Estimated by a model fitted to DFT

P63/mmc NiAs(10-10) on Pm-3m CsBr(110) / surrogate r2SCAN+rVV10 (remark: this method failed a lab check: work of separation) / work of separation 0.3 J/m²
SrS2(100) [I4/mcm]/YCuS2(100) [Pnma] / surrogate r2SCAN+rVV10 / work of separation 1.23 J/m²